Properties predicted by machine learning for possibly hypothetical materials (not simulated directly)

amorphous Zr51Co31Si18 oxynitride with 50% N by ML-r2SCAN+rVV10 (remark: a learned potential made the glass) → Young's modulus 140 GPa
diyttrium carbide (Y2C) (P-3m1), (0001) surface by ML-DFT-r2SCAN → surface energy 0.8 J/m2
GeP2 (Pbam), Te on P's site, in the growth that favours it most by ML-r2SCAN+rVV10 with HSE06 band edges (remark: further charges may be stable) → formation energy with Fermi level in mid gap 0.7 eV
Bi3InSe6 (Cmc21) by ML-r2SCAN+rVV10 → electron effective mass 0.3 m_e
cubic double perovskite InO6SbSr2, interstitial F atom by an ML model of the study of a defect (r2SCAN, against HSE06's band edges) (remark: further charges may be stable) → defect's formation energy in mid-gap, under the growth that favours it 2.6 eV
AgNbO3/La0.5Y0.5Al0.75Sc0.25O3 heterojunction grown on NdGaO3(001) by an ML model of a dielectric-dependent hybrid + SOC (remark: this method failed a lab check) → electron barrier from the first layer into the second 3.6 eV
amorphous La47Zr23Al18Cr12 oxide by ML-r2SCAN+rVV10 (remark: a learned potential made the glass) → formation energy -3.5 eV/atom
TiCo2P (titanium cobalt phosphide) (I41/amd), pair of Co_Ti and Ti_Co antisite defects, charge: 0 by ML-DFT-r2SCAN → energy to exchange two nearby atoms 2.6 eV
Ba2CoN2 (barium cobalt nitride) (I4/mmm), (001) surface, from the bulk band edges by ML-DFT-r2SCAN → ionization potential 1.9 eV
Al12La2Li2NaTi4(10-13) surface (P63mc) by ML-DFT-r2SCAN → surface energy 1.3 J/m2
PdCoO2(0001)/SrTiO3(100) junction by ML-r2SCAN+rVV10 (remark: this method failed a lab check) → work of separation 2.7 J/m²
Al3Sc(111) on YAlO3(001) (orthorhombic perovskite structure) by ML-r2SCAN+rVV10 (remark: this method failed a lab check) → work of separation 1.4 J/m²